These calculated values have been blurred a little, so none is exact.

With approximate r²SCAN, the two-dimensional migration barrier ΔE_m in the (0 1 0) plane (upper limit) for Si migration by the interstitial mechanism in HfO2 (Pca21, polar orthorhombic, charge 0) is about 1.37 eV.
System: interstitial F diffusion in ZnO (singly negative); functional: approximate r²SCAN; upper bound on the 3D migration barrier: about 0.55 eV.
Using approximate r²SCAN, we find that the upper bound on the 3D migration barrier for interstitial Mn diffusion in rutile SnO2 (P42/mnm, triply positive, unpaired electrons: 4) is 1.6 eV.
Applied to interstitial F diffusion in corundum Al2O3 (R-3c, singly positive) (remark: At the highest saddle the closed shell isn't the lowest electronic state), approximate r²SCAN gives the upper bound on the 3D migration barrier as about 2.50 eV.
Within approximate r²SCAN, the upper bound on the 3D migration barrier for interstitial Cu diffusion in monoclinic ZrO2 (P21/c, singly positive) comes to about 2.67 eV.
Our approximate r²SCAN estimate of the upper bound on the 3D migration barrier for interstitial Cu diffusion in α-quartz GeO2 (P3121, singly positive) is about 0.72 eV.
The approximate r²SCAN upper bound on the 3D migration barrier for interstitial Au diffusion in hexagonal La2O3 (P-3m1, singly positive) is 1.7 eV.
Approximate r²SCAN puts the upper bound on the 3D migration barrier for interstitial Li diffusion in monoclinic HfO2 (P21/c, singly positive) at 2.73 eV.
In approximate r²SCAN, the upper bound on the 3D migration barrier associated with Na migration by the interstitial mechanism in SnO (P4/nmm, tetragonal, charge +1) is 1.3 eV.
With approximate r²SCAN, the upper bound on the 3D migration barrier for Zn migration by the interstitial mechanism in HfZrO4 (Pc, ordered ferroelectric, charge +2) is 3.1 eV.
